According to ML-PBEsol, the zinc scandium sulfide ZnSc$_2$S$_4$ (P4/mmm) has a formation energy from the elements of -1.6 eV atom⁻¹.
At the ML-r²SCAN+rVV10 level, BiCoF$_2$O$_2$ (Pnma) (300 K) shows an isotopically pure lattice thermal conductivity of 3 W/mK.